# ML estimates for real and hypothetical materials

Crystal & Space group & Method & Estimated band gap E$_{g}$ [eV] \\
\hline
TlAuS$_{2}$ & I$\bar{4}$2d & ML-hybrid DFT (HSE06) & 0.00 \\
PbMgMnCl6 & P-31c & ML-hybrid DFT (HSE06) & 4.76 \\
Ga$_{4}$Cd$_{2}$SiP$_{4}$S$_{4}$ & P$\bar{4}$ & ML-hybrid DFT (HSE06) & 2.65 \\
Ag$_{2}$NaSbS$_{4}$ & I$\bar{4}$2m & ML-hybrid DFT (HSE06) & 1.56 \\